Learned estimates of DFT results.

1. C2 F1 K1 O6 Pb2 [P6_3/mmc]: ML-DFT-HSE06 high-frequency relative permittivity 3.39
2. H1 O3 P2 [Cmcm]: ML-DFT-HSE06 high-frequency relative permittivity 2.77
3. Ba1 Sc2 Se4 [Pnma]: ML-DFT-r2SCAN electronic dielectric permittivity ε_el (r2SCAN meta-GGA) 7.40
4. dibarium germanate [Pna2_1]: ML-DFT-r2SCAN high-frequency relative permittivity 3.45
5. Al1 La1 Mg1 O10 W2 [P-1]: ML-DFT-HSE06 high-frequency relative permittivity 3.94
6. ordered Cd0.5Zn0.5Se [Pmn2_1]: ML-DFT-HSE06 high-frequency relative permittivity 6.04
7. As1 In1 Te3 Zn3 [Pmm2]: ML-r2SCANh high-frequency relative permittivity 8.2
8. Sr6Y2P5N [Fm-3m]: ML-DFT-r2SCAN high-frequency relative permittivity 7.33
9. lithium aluminium oxide [Pnma]: ML-DFT-r2SCAN electronic dielectric permittivity ε_el (r2SCAN meta-GGA) 2.95
10. In1 La1 Te3 Zn1 [P2_1/m]: ML-DFT-r2SCAN electronic dielectric permittivity ε_el (r2SCAN meta-GGA) 9.9
11. ordered In0.5Al0.5Te0.75S0.25 [C2]: ML-DFT-r2SCAN electronic dielectric permittivity ε_el (r2SCAN meta-GGA) 8.3
12. spinel nickel orthogermanate: ML-DFT-HSE06 high-frequency relative permittivity 4.10
13. Sn3Ge2RuF18 [Cmc21]: ML-DFT-r2SCAN high-frequency relative permittivity 2.68
14. La4 Mn1 Ni2 O12 Ti1 [P1]: ML-DFT-HSE06 high-frequency relative permittivity 5.40
15. C16H14CdN6 [C2/m]: ML-DFT-r2SCAN high-frequency relative permittivity 2.91
16. ScBr2F [Immm]: ML-DFT-HSE06 high-frequency relative permittivity 3.31
17. O9 Sc4 Sr3 [R32]: ML-DFT-HSE06 high-frequency relative permittivity 3.79
18. Cs1 Rb1 Tb1 Te4 Y1 [R-3m]: ML-r2SCAN and r2SCAN+rVV10 high-frequency relative permittivity 5.92
19. Bi2 S1 Te2 [R-3m]: ML-r2SCAN and r2SCAN+rVV10 high-frequency relative permittivity 18.4
20. Bi1 Cr1 O6 U1 [P3]: ML-DFT-HSE06 high-frequency relative permittivity 5.52
21. Cd2Mn(SO4)2·2H2O [P21/c]: ML-r2SCAN+U and HSE06 high-frequency relative permittivity 2.77
22. SrInAlTe4 [P4/nbm]: ML-r2SCAN and r2SCAN+rVV10 high-frequency relative permittivity 7.36
23. Br3 Cs1 F1 [I4/mmm]: ML-DFT-HSE06 high-frequency relative permittivity 3.74
24. CsLaZnTe3 [Cmcm]: ML-DFT-r2SCAN electronic dielectric permittivity ε_el (r2SCAN meta-GGA) 5.78